ML-r²SCAN predicts that Y2Ir4ZnSi3 (space group P-4m2, tetragonal) has an estimated band gap of 0.00 eV.
ML-r2SCAN+rVV10 predicts that Ag (110)/1L MoTe2 has a unrelaxed work of separation of 0.80 J/m².